Task: estimate the ML model of a dielectric-dependent hybrid + SOC result for a PbTiO3/BaTiO3 heterostructure on a (001) SrTiO3 substrate (remark: this method failed a lab check).
Answer: conduction band offset ΔEc (positive if lower in PbTiO3) -0.05 eV

Q: What does ML-DFT (r2SCAN) give for a neutral vacant S site in Bi2Sn3S6 (R-3m, No. 166) (in the sulfur-rich limit)?
A: The energy of formation is 1.55 eV.